Estimated by a model fitted to DFT

Formula & Theory & Remark & Result \\
\hline
orthorhombic PdGe(011)/tetragonal PdSe(100) junction & ML-r2SCAN+rVV10 & this method failed a lab check: work of separation & work of separation (WoS) 1.7 J/m² \\
C15 ScNi$_2$(111)/tetragonal V$_3$B$_2$(100) junction & ML-r2SCAN+rVV10 & - & work of separation (WoS) 4.94 J/m² \\
perovskite LaLuO$_3$(100)/perovskite LaRhO$_3$(001) junction & ML-r2SCAN+rVV10 & - & work of separation (WoS) 2.93 J/m² \\
V(110) on Bi2O3(−101) (bismite structure) & ML-r2SCAN+rVV10 & this method failed a lab check: a work of adhesion's change between two substrates & interfacial cleavage energy 3.16 J/m² \\
R-3m PdCoO2(0001) on Fm-3m Mg2Sn(111) & ML-r2SCAN+rVV10 & this method failed a lab check: work of separation & work of separation (WoS) 3.13 J/m² \\
cubic LaZn(110)/tetragonal PrOCl(001) junction & ML-r2SCAN+rVV10 & this method failed a lab check: work of separation & work of separation (WoS) 0.53 J/m² \\
monoclinic ZnSiO$_3$(100)/orthorhombic Ag$_2$SeO$_4$(001) junction & ML-r2SCAN+rVV10 & - & work of separation (WoS) 0.99 J/m² \\
cubic YMg(100)/fcc Al(111) junction & ML-r2SCAN+rVV10 & - & work of separation (WoS) 2.41 J/m² \\